| crystal | symmetry | system | method | remark | result |
|---|---|---|---|---|---|
| In2Te2S | Imm2 | (110)-oriented surface, from the bulk band edges | ML-HSE06 | - | ionization potential (IP) 6.20 eV |
| film of Sb(0001) on Hf-ended SrHfO3(010) (orthorhombic perovskite type) | - | - | ML-r2SCAN+rVV10 with HSE06 band edges | - | barrier height Φ_Bn 3.36 eV |
| K14ZnCdHg7I32 | P1 | - | ML-r2SCAN+rVV10 | without LO-TO splitting | top zone-centre optical mode 184 cm^-1 |
| Pd27Ag3Al8Ti2 | P-4m2 | (113)-oriented surface | ML-r2SCAN | - | work function φ 4.75 eV |
| monolayer MoSe2 on AuAl2(111) | - | - | ML-r2SCAN+rVV10 with HSE06 band edges | this method failed a lab check | barrier height Φ_Bn 0.64 eV |
| Zr2SbON3 | P-3m1 | (0001) surface | ML-r2SCAN | - | ionization potential (IP) 4.96 eV |
| CoSi3P3 | P2_1 | - | ML-r2SCAN+rVV10 | - | CBM effective mass 0.85 m₀ |
| titanium(IV) oxide | P2_1/c | (100)-oriented surface, from the bulk band edges | ML-r2SCAN | - | ionization potential (IP) 7.98 eV |
| Hf6Ti6Si3S2O | R-3m | - | ML-r2SCAN | - | G 93 GPa |
| InxGa1−xAs (x = 0.875)/Cd0.9375Mg0.0625Se0.0625S0.9375 grown on AlSb(001) | - | - | ML-HSE06 + spin-orbit coupling | this method failed a lab check | valence band discontinuity ΔE_v (positive if higher in In0.875Ga0.125As) 1.15 eV |
| ZrScRa2O6 | C2/m | - | ML-r2SCAN | - | Drude plasma energy ħΩ_p 1.61 eV |
| Cu2BeSb2Te3 | Cmcm | (130)-oriented surface | ML-BEEF-vdW, on RPBE's structures | - | E_ads(O) from BEEF-vdW -0.08 eV |
| HfNiTe | Cmcm | (110)-oriented surface | ML-r2SCAN | - | ΔE_ads(NH2) at the r²SCAN level -0.75 eV |
| amorphous Sb71Al29 oxynitride with 40% N | - | - | ML-HSE06 | a learned potential made the glass | estimated band gap including tail states 2.67 eV |
| diruthenium phosphide | P-62m | (11-21)-oriented surface | ML-RPBE | - | ΔE_COOH* (RPBE) -1.02 eV |
| amorphous SiO2–crystalline TaZrC2 interface | - | - | ML-r2SCAN | a learned potential made the glass; this method failed a lab check | effective work function 3.81 eV |
| amorphous (SiO2)0.919(La2O3)0.043(Al2O3)0.038 | - | - | ML-HSE06 | a learned potential made the glass | estimated band gap including tail states 5.93 eV |
| TlTa4CsO11 | C2/c | Cs_i migration, ion charge: 1, path: the easiest | ML-r2SCAN on a learned potential's paths | - | migration energy ΔE_m 1.10 eV |
| 1L-HfSe2 on a Bi(01-12) electrode | - | - | ML-r2SCAN+rVV10 with HSE06 band edges | this method failed a lab check | barrier height Φ_Bn 0.22 eV |
| Mg4LaCa | F-43m | (110)-oriented surface | ML-BEEF-vdW, on RPBE's structures | - | E_ads(H) from BEEF-vdW -0.65 eV |
| Ta2MoN5 | P2/c | - | ML-HSE06 | - | estimated band-gap energy 0.00 eV |
| Sr16Co3Ni8Ge32Mo21 | Pmmm | - | ML-r2SCAN | - | G 58 GPa |
| Al5Si2Ge3Bi7Te16 | P-1 | antisite Bi on the Si sublattice | ML-HSE06 | further charges may be stable | transition level ε(0/+) measured from the VBM 0.52 eV |
| BaSnI4 | C2/m | Se on I's site | ML-DD-RSH-CAM | further charges may be stable | transition level ε(0/+) measured from the VBM 0.84 eV |
| La2SiO5(010) [P2_1/c]/Cu2CdSiTe4(001) [I-42m] | - | - | ML-r2SCAN+rVV10 with HSE06 band edges | - | valence band discontinuity ΔE_v (positive if higher in La2SiO5) -2.90 eV |
| TiSeO3 | P2_1/m | - | ML-r2SCAN+rVV10 | - | estimated band-gap energy 1.80 eV |
| AuNbTa2 | Cmmm | neutral Au monovacancy, Au-rich chemical potentials | ML-r2SCAN | - | E_f 2.44 eV |
| Pd2Hf5C4 | P-3m1 | - | ML-r2SCAN | - | estimated band-gap energy 0.00 eV |
| Ir3LaB | Cm | (111)-oriented surface | ML-r2SCAN | - | work function φ 3.78 eV |
| film of V(110) on In2O3(0001) (corundum structure) | - | - | ML-r2SCAN+rVV10 | this method failed a lab check | work of separation 3.09 J m⁻² |
| Ga5ZnCo8P | P4mm | - | ML-r2SCAN | - | bulk modulus K 186 GPa |
| Be3MgTe4 | P-4m2 | - | ML-r2SCAN+rVV10 | without LO-TO splitting | top zone-centre optical mode 506 cm^-1 |